Surrogate-model predictions

[estimated r2SCAN+rVV10] La10Si8O3(10-10) covered by HfW2(111): work of separation W_sep = 3.48 J/m^2